Estimated by a model fitted to DFT

film of TiN(100) on YGe(001) by ML-predicted r2SCAN+rVV10 -> ideal work of separation 1.16 J m⁻²
Pm-3m Cu3Au(111) on I4/mcm Zr2Ni(110) by ML-predicted r2SCAN+rVV10 -> ideal work of separation 3.71 J m⁻²
film of HfSiS(001) on YZn(111) by ML-predicted r2SCAN+rVV10 -> ideal work of separation 1.32 J m⁻²
film of Cu3Sn(001) on Cr3C2(001) by ML-predicted r2SCAN+rVV10 -> ideal work of separation 3 J m⁻²
film of TiB2(0001) on CuAl2(101) by ML-predicted r2SCAN+rVV10 -> ideal work of separation 4.05 J m⁻²
film of Ti6O(0001) on PbSe(110) by ML-predicted r2SCAN+rVV10 (remark: this method failed a lab check: work of separation) -> ideal work of separation 2.32 J m⁻²
Fddd TiSi2(001) on P42/ncm AuBr(001) by ML-predicted r2SCAN+rVV10 (remark: this method failed a lab check: work of separation) -> ideal work of separation 0.68 J m⁻²
film of CuSbS2(001) on Cs2O(0001) by ML-predicted r2SCAN+rVV10 -> ideal work of separation 0.51 J m⁻²
film of HfSi2(021) on CsCl(110) by ML-predicted r2SCAN+rVV10 (remark: this method failed a lab check: work of separation) -> ideal work of separation 0.32 J m⁻²
film of PbS(100) on Na3P(0001) by ML-predicted r2SCAN+rVV10 -> ideal work of separation 0.69 J m⁻²
Al(111) in contact with MgAl2O4(001) by ML-predicted r2SCAN+rVV10 (remark: this method failed a lab check: a work of adhesion's change between two substrates) -> ideal work of separation 0.48 J m⁻²
film of ZrSi2(021) on TiO(20-1) by ML-predicted r2SCAN+rVV10 -> ideal work of separation 2.09 J m⁻²
film of Ca3BiN(100) on AlF3(01-12) by ML-predicted r2SCAN+rVV10 -> ideal work of separation 1.51 J m⁻²
film of ScTaO4(010) on Ag2BaSnS4(001) by ML-predicted r2SCAN+rVV10 -> ideal work of separation 0.6 J m⁻²
Cmce LaOS(201) on P4/nmm LaOBr(001) by ML-predicted r2SCAN+rVV10 -> ideal work of separation 0.36 J m⁻²
Pb(111) in contact with WB(112) by ML-predicted r2SCAN+rVV10 (remark: this method has passed no lab check, and failed one on pairs that react) -> ideal work of separation 1.55 J m⁻²
film of InP(100) on Zn3P2(001) by ML-predicted r2SCAN+rVV10 -> ideal work of separation 1.17 J m⁻²
film of LuPd(111) on Ta2O5(100) by ML-predicted r2SCAN+rVV10 (remark: this method failed a lab check: work of separation) -> ideal work of separation 1.8 J m⁻²
film of RuO2(100) on ZrRu(110) by ML-predicted r2SCAN+rVV10 -> ideal work of separation 5.08 J m⁻²
film of AuSn(10-11) on BaNb7O9(001) by ML-predicted r2SCAN+rVV10 -> ideal work of separation 1.04 J m⁻²
film of Be(10-11) on CaAgAs(10-10) by ML-predicted r2SCAN+rVV10 (remark: this method failed a lab check: work of separation) -> ideal work of separation 1.97 J m⁻²
NiAl(110) in contact with Ti-terminated Ti5Si3(0001) by ML-predicted r2SCAN+rVV10 (remark: this method has passed no lab check, and failed one on pairs that react) -> ideal work of separation 2.73 J m⁻²
Pnma ZrPtGe(001) on Pm-3m Pd3Sn(100) by ML-predicted r2SCAN+rVV10 -> ideal work of separation 3.66 J m⁻²
Pd(111) on TaN-ended TaN(11−21) (ε-TaN structure) by ML-predicted r2SCAN+rVV10 (remark: this method has passed no lab check, and failed one on pairs that react) -> ideal work of separation 3.83 J m⁻²